Estimated by a model fitted to DFT

| formula | system | theory | E_bind (energy cost of separating the pair) for neutral defects [eV] |
|---|---|---|---|
| 4H-SiC | oxygen substituting for carbon next to an iron interstitial | ML-predicted HSE06 | 1.35 |